At the ML-DFT-r2SCAN level, an IrLa gate on HfSiO₄ (remark: a learned potential made the glass) shows an unrelaxed interfacial separation energy per unit area of 1.91 J/m2. At the ML-DFT-r2SCAN level, a Nb₃Pb gate on HfO₂ (remark: a learned potential made the glass) shows an unrelaxed interfacial separation energy per unit area of 1.03 J/m2.